Calculated results with some random noise added

m-hafnium oxide, Lu-for-Hf substitution paired with an In-for-Hf substitution by approximate hybrid DFT (HSE06) (remark: the host may rearrange around In_Hf–Lu_Hf(0)) -> transition level below conduction band (0/-2) 4.63 eV